ML-RPBE predicts that a (010)-oriented surface of CoSc2Zr (Pnma, no. 62) has an E_ads(S) from RPBE of -3.50 eV.
ML-r2SCAN gives SiGe(001) covered by RuSb an interfacial energy per unit area (γ_int) of 0.24 J/m².
ML-r2SCAN gives the (3-1-21) surface of NiW6O12 (R-3) a surface energy per unit area of 1.41 J/m².
ML-r²SCAN+D3 gives a-Ge52As20S28 (remark: a learned potential made the glass) a ΔEf of -0.04 eV/atom.
ML-r²SCAN with HSE06's shift gives amorphous Si29Ge19Al46Se6 (remark: a learned potential made the glass; this method failed a lab check) an estimated optical band gap (Tauc) of 1.42 eV.
ML-r2SCAN predicts that Ca and Ti on each other's sites in CaIn2TiO6 (R3) (charge: 0) has a formation energy of a close antisite pair of 1.44 eV.
ML-r²SCAN+rVV10 gives a film of Pb(001) on B-terminated TiB2(0001) (aluminium diboride type) (remark: this method failed a lab check) a work of separation of 2.03 J/m².
ML-r2SCAN gives Nd2BiHS (I-4m2) a ħω_p of 1.49 eV.